Task: estimate the ML-DFT (r2SCAN) result for the PdCu$_{4}$ (10-2) surface in P-1, triclinic.
Answer: work function 4.7 eV

Q: What does ML-DFT (r2SCAN) give for the (001) surface of Hf3B4 in Cmcm?
A: The work function is 3.7 eV.

Task: estimate the ML-r2SCAN+rVV10 result for the K$_{2}$Pd$_{3}$As$_{3}$ (10-12) surface in P6$_{3}$/mcm, hexagonal.
Answer: work function 3.7 eV

Task: estimate the ML-DFT (r2SCAN) result for the (51-1) surface of Ag5Si2S3 in C2/m.
Answer: work function 4.9 eV